| Formula | Symmetry | Case | Method | Remark | Result |
|---|---|---|---|---|---|
| BiSBr bilayer | - | - | ML-r2SCAN+rVV10 | this method failed a lab check | W$_{sep}$ 0.24 J/m² |
| amorphous MgHfSiO$_{x}$ (Mg:Hf:Si = 41:39:20) | - | - | ML-r2SCAN+rVV10 | a learned potential made the glass | density 5.9 g/cm³ |
| Ge$_{4}$Sb$_{3}$ | P$\bar{3}$1m | (10$\bar{1}$1)-oriented surface | ML-DFT-r2SCAN | - | surface energy γ 0.4 J/m² |
| BaAu2O6 | P-31m | - | ML-DFT-HSE06 | - | clamped-ion dielectric permittivity ε(∞) 5.1 |